README: all listed values are machine-learned estimates of what the stated method would give and should not be cited as calculations or measurements. Some random noise has been added.

If you need the relaxed interfacial work of separation for the Mg(0001)/B-ended ScB2(11-21) (aluminium diboride structure) stack with 6.4e14 Cr atoms per square centimetre between the layers (remark: this method has passed no lab check, and failed one on pairs that react), surrogate r2SCAN+rVV10 gives 2.31 J/m².
Evaluating the work of adhesion (energy per area to part the interface into relaxed surfaces, leaving the impurity where the energy is lower) for the Ni(001)/Y2SiO5(001) (X2 oxyorthosilicate structure) junction incorporating an amount of B equivalent to 0.62 ML (remark: not checked against measurements) with surrogate r2SCAN gives about 1.8 J/m2.
We consider Pb(001)/C40-type TaSi2(10-11) with Cl at 1 monolayer coverage between film and substrate (remark: this method has passed no lab check, and failed one on pairs that react), for which the surrogate r2SCAN+rVV10 work of separation (relaxed separated slabs minus the joined interface, per unit area, with the impurity on its preferred side) is 0.5 J/m2.
The surrogate r2SCAN+rVV10 functional places the work of separation (relaxed separated slabs minus the joined interface, per unit area, with the impurity on its preferred side) for the Al(111)-on-HfO2(101) (tetragonal zirconia structure) interface carrying an amount of Ti equivalent to 0.43 ML (remark: this method failed a lab check: a work of adhesion's change between two substrates) at 2.1 J/m2.
The predicted work of adhesion (energy per area to part the interface into relaxed surfaces, leaving the impurity where the energy is lower) for Cr(110) on Ta-ended TaN(0001) (tungsten carbide structure) with H at 0.29 monolayer coverage trapped beneath the film (remark: this method has passed no lab check, and failed one on pairs that react), using surrogate r2SCAN+rVV10, is about 4.2 J/m2.
